Neither calculated nor measured, every value below is a machine-learned model's estimate of what the named method would find. Some random noise has been added.

For the segregation energy (negative when the best interface site is more stable than a site inside the semiconductor) of the Ti_i defect at the interface that Si(110) forms with Zr5Ge3 (remark: an idealized interface), ML-r2SCAN yields -2.5 eV.
The ML-r2SCAN value of the solute segregation energy (energy with the dopant at its preferred interface site less that with it in the semiconductor) for Bi at a site normally held by Si at the boundary between Si(001) and a film of RuO2 (remark: an idealized interface) is -1.5 eV.
In ML-r2SCAN, the segregation energy (dopant energy at the best interface site minus that inside the semiconductor) associated with an extra vanadium atom between lattice sites at the Hf3Si2/Si(111) interface (remark: an idealized interface) is about -1.90 eV.
This section concerns interstitial Ag at the interface of Si(001) with an overlayer of Sb (remark: an idealized interface), whose interface segregation energy (lowest-energy interface site minus semiconductor bulk site) in ML-r2SCAN is about -2.4 eV.
Turning to a single H interstitial at the plane of contact between WGe2 and Si(001) (remark: an idealized interface), the ML-r2SCAN segregation energy (final minus initial energy as the dopant leaves the semiconductor interior for the best interface site) amounts to about -0.5 eV.
Applied to a single Ag interstitial at the interface of Si(111) with an overlayer of Nb3In (relaxed from COD 1538629) (remark: an idealized interface), ML-r2SCAN gives the segregation energy (best interface site versus semiconductor bulk, negative values favour pile-up) as -2.2 eV.
Turning to an interstitial H atom at the junction of Ti2AlN and Si(110) (remark: an idealized interface), the ML-r2SCAN bulk-to-interface transfer energy (dopant energy at the best interface site minus that in the semiconductor) amounts to -2.0 eV.
Using ML-r2SCAN, we find that the minimum segregation energy (interface minus semiconductor interior, at the most favourable site) for Ge occupying one Si site at the interface of Si(110) with an overlayer of PtTe2 (remark: an idealized interface) is 0.1 eV.
The segregation energy (dopant energy at the best interface site minus that inside the semiconductor) that ML-r2SCAN assigns to the amorphous Zr0.8Sc0.2O1.9/Ge(001) interface with the Zn_i defect (remark: an idealized interface; a learned potential made the glass) is -1.6 eV.
ML-r2SCAN puts the interfacial segregation energy for an extra B atom between lattice sites at the buried interface of Ta2B (relaxed from COD 1511330)-covered Si(111) (remark: an idealized interface) at about -4.3 eV.
Note that the ML-r2SCAN interfacial dopant segregation energy for Be occupying one Si site in the interfacial region of LuSi/SiGe(001) (remark: an idealized interface) is about -2.3 eV.
The energy of segregation (dopant at the optimal interface site minus dopant in the semiconductor) for the Pt interstitial at the LaPd3 (relaxed from COD 1523422)/Si(001) interface (remark: an idealized interface), according to ML-r2SCAN, is -2.26 eV.
ML-r2SCAN predicts the segregation energy per atom (most stable interface position minus a position inside the semiconductor) for Ge on the Si sublattice sitting between the amorphous Ga0.7La0.3O1.5 film and the Si(001) surface (remark: an idealized interface; a learned potential made the glass) to be about -0.2 eV.
With ML-r2SCAN, the segregation energy (dopant energy at the best interface site minus that inside the semiconductor) for As substituting for Si at the interface that Si(110) forms with VPt2 (remark: an idealized interface) is -1.0 eV.
If ML-r2SCAN is used for an interstitial N atom where Sr meets Si(001) (remark: an idealized interface), the resulting interfacial dopant segregation energy is about -2.31 eV.
At the ML-r2SCAN level, the segregation energy (best interface site versus semiconductor bulk, negative values favour pile-up) for one Hf atom in an interstitial position at the Si(110) face beneath a layer of V3Si (remark: an idealized interface) is -2.53 eV.
